Estimates, from a fitted model

For each compound: ML-estimated coefficient of thermal expansion [10⁻⁶/K]; ML-estimated bulk modulus [gigapascals]; ML-estimated thermal conductivity [W/mK]; ML-estimated Debye temperature [K]
BeZnN₂ (space group Pna2₁) is 9 154 8.4 660
Ni₀.₃₉P₀.₆₁ (space group Cmce) is 11 144 20.3 490
Co₃.₃Mn₀.₇ is 11 157 58 450
Fe₀.₉₂Co₀.₀₈S is 17 71 3.18 330
LaMg₀.₁Cr₀.₉O₃ is 9 183 4.35 530
Ag₀.₃Cd₀.₇ is 25 64 84 190
Ru₃Pb is 10 207 15.5 250
Cd₃N₂ is 14 112 6.5 280
CuHg₂InS₄ is 6.5 61 1.47 200
As₈Te₉ (space group R3̄m) is 18 41.3 1.21 200
HfS4Ge is 10 43.8 2.11 260